# Output of a DFT surrogate for known or invented materials (not first-principles results)

[ML-r2SCAN+rVV10] SiI2Cl in C2/m, (100) surface: surface energy = 0.09 J/m2
[ML-r2SCAN+rVV10] Ba4Ge3N2 in P2_1/m, (201) face: surface energy = 0.72 J/m2
[ML-DFT-r2SCAN] La2CoNi9 in Immm, (001) face: surface energy = 1.77 J/m2
[ML-DFT-r2SCAN] Hf3Ir2CuInSb2 in Imm2, (010) face: surface energy = 1.78 J/m2